Compound	Theory	Interface energy [J/m²]
Ti4P3/InGaP2(110) metal-semiconductor junction	ML-r²SCAN	0.8
Mn5Si3/Si(111) metal-semiconductor junction	ML-r²SCAN	2.4